Estimated by a model fitted to DFT

1. pyrite-type PdSb2 (110) deposited on cubic ZrO2 (110): ML-predicted r2SCAN+rVV10 (remark: this method failed a lab check: work of separation) work per unit area to separate the interface into two free surfaces 1 J/m^2
2. hexagonal LiPd (10-10) deposited on hexagonal Ti (0001): ML-predicted r2SCAN+rVV10 work per unit area to separate the interface into two free surfaces 4.2 J/m^2
3. tetragonal Co2B (101) deposited on trigonal TiTe2 (0001): ML-predicted r2SCAN+rVV10 work per unit area to separate the interface into two free surfaces 1.4 J/m^2
4. bcc Na (111) deposited on hexagonal K3Sb (10-10): ML-predicted r2SCAN+rVV10 (remark: this method failed a lab check: work of separation) work per unit area to separate the interface into two free surfaces 0.4 J/m^2
5. orthorhombic BaMgF4 (010) deposited on cubic TiPtGe (110): ML-predicted r2SCAN+rVV10 work per unit area to separate the interface into two free surfaces 1.2 J/m^2
6. perovskite Ti3AlC (100) deposited on orthorhombic InS (100): ML-predicted r2SCAN+rVV10 (remark: this method failed a lab check: work of separation) work per unit area to separate the interface into two free surfaces 2.5 J/m^2
7. cubic LaPb3 (110) deposited on trigonal Ti2O (10-10): ML-predicted r2SCAN+rVV10 work per unit area to separate the interface into two free surfaces 2.9 J/m^2
8. MoSi2-type TaNi2 (001) deposited on tetragonal Y2BiO2 (001): ML-predicted r2SCAN+rVV10 work per unit area to separate the interface into two free surfaces 2.9 J/m^2